Neural-network predictions for real and hypothetical materials

ML-r²SCAN predicts that Rh3Zn2Al4Pa3La3 (C2/m) has a K0 of 85 GPa.
ML-r2SCAN+U predicts that SrK2Ge2O7 (C2/m) has a K0 of 49.5 GPa.